Learned estimates of DFT results (not simulated directly)

crystal	symmetry	theory	refractive index n (λ → ∞)
Ca2ScPaO6	P21/c	ML-r²SCAN shifted to the HSE06 gap	1.94
TlSnPuO$_6$	Imma, orthorhombic	ML-r²SCAN shifted to the HSE06 gap	2.21
La3TlMo2PbS10	P-1	ML-r²SCAN shifted to the HSE06 gap	2.89
Cs$_2$AuH	Cmcm, orthorhombic	ML-r²SCAN+rVV10 shifted to the HSE06 gap	2.41
NaKLi$_2$Te$_2$	P4mm, tetragonal	ML-r²SCAN+rVV10 shifted to the HSE06 gap	2.14
Cs$_2$HgSe	Fm$\bar{3}$m, cubic	ML-r²SCAN shifted to the HSE06 gap + SOC	2.41
BaAl2O4	Pnma	ML-r²SCAN shifted to the HSE06 gap	1.81
BaCuScSeS2	Cmcm	ML-r²SCAN shifted to the HSE06 gap	2.59
LiInSeO4	P63	ML-r²SCAN shifted to the HSE06 gap	1.82
Ba$_2$CoVO$_6$	P2$_1$/m, monoclinic	ML-r²SCAN+U shifted to the HSE06 gap	2.09
Ca9Mg5Cu2Bi6Sb16	P1	ML-r²SCAN+rVV10 shifted to the HSE06 gap	4.13
PdBaF$_6$	P$\bar{3}$1c, trigonal	ML-r²SCAN shifted to the HSE06 gap	1.67